These notes report only estimates from a machine-learned model of what the named methods would give, not calculations or measurements. Some random noise has been added.

In this work, the E_bind (neutral pair from neutral constituents, isolated defects minus complex) for a Ni–Zn defect pair (Niᵢ–Znᵢ) in C-type Y₂O₃ at the surrogate HSE06 level is 1.03 eV.
Based on surrogate HSE06, the defect-defect binding energy for the Te monovacancy next to the sulfur-on-Mo substitution in MoTe2 monolayer (remark: all defects neutral) is estimated at 2.7 eV.
The binding energy of the complex (neutral pair from neutral constituents, energy cost of separating the pair) obtained with surrogate HSE06 for the H_O-Se_O associate in cubic yttrium oxide is 0.64 eV.
For a zirconium–vacancy defect pair (Zr_i–V_S) in 2H-moly disulfide, surrogate HSE06 gives the binding energy (positive if they attract) (between neutral defects) as 1.9 eV.
If you need the E_bind (positive = bound) for neutral pair from neutral constituents for Agᵢ–Znᵢ in cuprite (Cu₂O), surrogate HSE06 gives 2.1 eV.
The entry for a H–vacancy defect pair (H_O–V_Sc) in cubic scandium oxide records the surrogate HSE06 pairing energy (neutral defects, isolated defects minus complex) as 1.8 eV.
For an aluminum dopant on a gallium site adjacent to an oxygen monovacancy (Al(Ga)–V(O)) in InGaZnO₄ (P2/m, compositionally ordered alloy), surrogate HSE06 gives the binding energy E_b for neutral defects (positive if bound) as -0.17 eV.
The short answer is that the surrogate HSE06 neutral-pair binding energy (positive when the pair is more stable than its separate neutral parts) for WSe2 monolayer containing indium on the W sublattice and sulfur on the Se sublattice as nearest neighbours is 0.5 eV.
For the binding energy of the complex (positive means attraction) for neutral pair from neutral constituents of C on As's site next to Hf on Al's site in zinc-blende AlAs (F-43m), surrogate HSE06 yields 2.12 eV.
Result for the Sb_Te–As_Zn complex in cubic ZnTe, surrogate HSE06 level, pairing energy (neutral defects, energy cost of separating the pair): 1.87 eV.
The value we adopt for the surrogate HSE06 E_b (positive = bound) for neutral pair from neutral constituents of a vacant Sn site adjacent to Re replacing Sn in α-tin monoxide is about 0.68 eV.
